Calculated results with some random noise added

approximate HSE predicts that B on N's site next to Si on B's site in h-BN (space group P63/mmc) has an E_bind for (B_N–Si_B)⁻¹ from B_N⁻¹ + Si_B⁰ (energy released on pairing) of 2.12 eV. approximate HSE gives the C vacancy complexed with a Mg dopant on a Si site (V_C–Mg_Si) in 4H-silicon carbide an E_bind for (Mg_Si–V_C)⁺¹ from Mg_Si⁻¹ + V_C⁺² (energy released on pairing) of 2.41 eV. approximate HSE predicts that a B dopant on a Ga site complexed with a B dopant on a Ga site (B_Ga–B_Ga) in ZB gallium arsenide has an E_bind for EF at the VBM (energy released on pairing) of 0.14 eV. approximate HSE predicts that As on C's site next to interstitial H in C (space group Fd-3m) (remark: As_C–H_i(+2) is lower with its parts further apart) has an E_bind for (As_C–H_i)⁺² from As_C⁺¹ + H_i⁺¹ (energy released on pairing) of -1.31 eV. approximate HSE predicts that the Cu interstitial complexed with a substitutional B atom (Cu_i–B_Si) in diamond cubic silicon has an E_bind for neutral pair from neutral constituents (energy released on pairing) of 1.4 eV. approximate HSE predicts that a Be dopant on a Ga site complexed with an As dopant on a N site (Be_Ga–As_N) in wurtzite gallium nitride (space group P63mc) (remark: As_N–Be_Ga can rearrange into a lower defect) has an E_bind for EF at midgap (energy released on pairing) of 0.23 eV. approximate HSE predicts that the H interstitial complexed with a Ca dopant on a Zr site (H_i–Ca_Zr) in monoclinic zirconia has an E_bind for (Ca_Zr–H_i)⁻³ from Ca_Zr⁻² + H_i⁻¹ (energy released on pairing) of -0.44 eV. approximate HSE predicts that La on Al's site next to interstitial H in α-Al2O3 (space group R-3c) has an E_bind for neutral pair from neutral constituents (energy released on pairing) of -0.29 eV. approximate HSE predicts that the F interstitial complexed with a Ga dopant on a Si site (F_i–Ga_Si) in zincblende SiGe (space group F-43m) (compositionally ordered alloy) (remark: Ga_Si–F_i can rearrange into a lower defect; F_i can rearrange into a lower defect) has an E_bind for (Ga_Si–F_i)⁻² from Ga_Si⁻¹ + F_i⁻¹ (energy released on pairing) of -0.71 eV. approximate HSE predicts that N on O's site next to N on O's site in rhombohedral LaAlO3 (space group R-3c) has an E_bind for neutral pair from neutral constituents (energy released on pairing) of 1.69 eV. approximate HSE gives a Nb dopant on a Hf site complexed with an Al dopant on a Hf site (Nb_Hf–Al_Hf) in baddeleyite-type hafnium oxide an E_bind for (Al_Hf–Nb_Hf)⁻² from Al_Hf⁻¹ + Nb_Hf⁻¹ (energy released on pairing) of -0.26 eV. approximate HSE gives a native O interstitial complexed with a F dopant on an O site (O_i–F_O) in HZO (space group Pc) (compositionally ordered alloy) (remark: the host may rearrange around F_O–O_i(+1)) an E_bind for (F_O–O_i)⁺¹ from F_O⁺¹ + O_i⁰ (energy released on pairing) of 0.05 eV. approximate HSE gives a native O interstitial complexed with a Ga antisite on the Zn site (O_i–Ga_Zn) in IGZO (space group P2/m) (compositionally ordered alloy) an E_bind for EF at the CBM (energy released on pairing) of 1.2 eV. approximate HSE gives the Al vacancy complexed with a B dopant on an Al site (V_Al–B_Al) in wurtzite aluminum nitride (space group P63mc) (remark: B_Al–v_Al can rearrange into a lower defect; v_Al can rearrange into a lower defect) an E_bind for (B_Al–V_Al)⁻³ from B_Al⁰ + V_Al⁻³ (energy released on pairing) of 0.15 eV. approximate HSE predicts that a N antisite on the O site complexed with a F dopant on an O site (N_O–F_O) in sinoite (disilicon dinitride oxide) has an E_bind for (F_O–N_O)⁰ from F_O⁺¹ + N_O⁻¹ (energy released on pairing) of 0.33 eV.